Output of a DFT surrogate for possibly hypothetical materials (not first-principles results)

amorphous Zn41Zr31In28 oxide | ML-r2SCAN+rVV10 (remark: a learned potential made the glass) | mass density (ρ): 5.92 g cm⁻³
amorphous Sn44Ni24Al19Zr13 oxide | ML-r2SCAN+rVV10 (remark: a learned potential made the glass) | mass density (ρ): 5.75 g cm⁻³